# Learned estimates of DFT results for real and hypothetical materials (not calculations)

amorphous hafnium niobium oxide (Hf0.81Nb0.19O2.095) was studied in ML-DFT-r2SCAN (remark: a learned potential made the glass), where its static dielectric constant equals 20.

amorphous Zn-Se-Si (24 at.% Se and 8 at.% Si, balance Zn) was studied in ML-DFT-r2SCAN (remark: a learned potential made the glass), where its static dielectric constant equals 16.

Within ML-DFT-r2SCAN, amorphous Ca65Si35 oxide (remark: a learned potential made the glass) is found to have a static dielectric constant of 10.

Within ML-DFT-r2SCAN, amorphous Si0.688N0.312:H (20 at.% H, 2.516 g/cc) (remark: a learned potential made the glass) is found to have a static dielectric constant of 12.

Within ML-DFT-r2SCAN, amorphous Si-Se-Te-S (21 at.% Se, 19 at.% Te and 12 at.% S, balance Si) (remark: a learned potential made the glass) is found to have a static dielectric constant of 9.

Within ML-DFT-r2SCAN, amorphous As23Sb12Te41Se24 (remark: a learned potential made the glass) is found to have a static dielectric constant of 26.

amorphous silicon boron aluminum oxide (Si0.75B0.18Al0.07O1.875) was studied in ML-DFT-r2SCAN (remark: a learned potential made the glass), where its static dielectric constant equals 3.8.

amorphous Se-In-Ge-S (22 at.% In, 15 at.% Ge and 15 at.% S, balance Se) was studied in ML-DFT-r2SCAN (remark: a learned potential made the glass), where its static dielectric constant equals 14.

amorphous S-Si-Se (30 at.% Si and 12 at.% Se, balance S) was studied in ML-DFT-r2SCAN (remark: a learned potential made the glass), where its static dielectric constant equals 4.7.

amorphous Te-Si-As-Ge (28 at.% Si, 20 at.% As and 12 at.% Ge, balance Te) was studied in ML-DFT-r2SCAN (remark: a learned potential made the glass), where its static dielectric constant equals 15.

amorphous Se-Ge-In-Sn (22 at.% Ge, 16 at.% In and 11 at.% Sn, balance Se) was studied in ML-DFT-r2SCAN (remark: a learned potential made the glass), where its static dielectric constant equals 27.

Within ML-DFT-r2SCAN, amorphous Sn41Ga35Hf18Al6 oxide (remark: a learned potential made the glass) is found to have a static dielectric constant of 14.

Within ML-DFT-r2SCAN, amorphous hafnium silicon barium oxide (Hf0.76Si0.17Ba0.07O1.93) (remark: a learned potential made the glass) is found to have a static dielectric constant of 15.

amorphous B-Sb-Bi-Se (29 at.% Sb, 26 at.% Bi and 13 at.% Se, balance B) was studied in ML-DFT-r2SCAN (remark: a learned potential made the glass), where its static dielectric constant equals 28.

amorphous zinc germanium aluminum oxide (Zn0.62Ge0.22Al0.16O1.3) was studied in ML-DFT-r2SCAN (remark: a learned potential made the glass), where its static dielectric constant equals 11.

amorphous Si64H21N15 at 1.898 g/cm³ was studied in ML-DFT-r2SCAN (remark: a learned potential made the glass), where its static dielectric constant equals 10.

amorphous ZrBaON (32.8 at.% Zr, 5.8 at.% Ba, 41.1 at.% O and 20.2 at.% N) was studied in ML-DFT-r2SCAN (remark: a learned potential made the glass), where its static dielectric constant equals 24.

Within ML-DFT-r2SCAN, amorphous magnesium indium oxide (Mg0.61In0.39O1.195) (remark: a learned potential made the glass) is found to have a static dielectric constant of 13.

Within ML-DFT-r2SCAN, amorphous S-Se-As (30 at.% Se and 5 at.% As, balance S) (remark: a learned potential made the glass) is found to have a static dielectric constant of 5.7.

Within ML-DFT-r2SCAN, amorphous Hf51Nb30Al10Ti9 oxide (remark: a learned potential made the glass) is found to have a static dielectric constant of 20.

amorphous aluminum gallium indium magnesium oxide (Al0.32Ga0.29In0.2Mg0.19O1.405) was studied in ML-DFT-r2SCAN (remark: a learned potential made the glass), where its static dielectric constant equals 11.

Within ML-DFT-r2SCAN, amorphous Si34C37H29 at 2.085 g/cm³ (remark: a learned potential made the glass) is found to have a static dielectric constant of 7.2.

Within ML-DFT-r2SCAN, amorphous ZrSiON (20.2 at.% Zr, 18.7 at.% Si, 27.5 at.% O and 33.6 at.% N) (remark: a learned potential made the glass) is found to have a static dielectric constant of 18.

amorphous Sb40As8Se52 was studied in ML-DFT-r2SCAN (remark: a learned potential made the glass), where its static dielectric constant equals 27.